These calculated values have been blurred a little, so none is exact

We ran approximate HSE on a vacancy of La next to interstitial H in rhombohedral LaAlO3 in R-3c (remark: the host may rearrange around v_La–H_i(0)) and found that its transition level (0/2-) above Ev is 1.18 eV.
We ran approximate HSE on a defect pair of a substitutional Sc impurity at the Hf site and a substitutional Si impurity at the Hf site in ferroelectric orthorhombic hafnium(IV) oxide and found that its triple acceptor level (2-/3-) above Ev is 5.73 eV.
We ran approximate HSE on a defect pair of a substitutional C dopant and a substitutional C dopant in elemental silicon and found that its acceptor level (0/1-) above Ev is 0.8 eV.
When a defect pair of a substitutional As impurity at the N site and a vacant Ga site in gallium mononitride is calculated with approximate HSE (remark: As_N–v_Ga can rearrange into a lower defect), the double acceptor level (1-/2-) above Ev is 2.41 eV.